Within ML-DFT-PBEsol, the (101) facet of As3Sc3V (space group Cm) is found to have a surface energy of 1.14 J/m².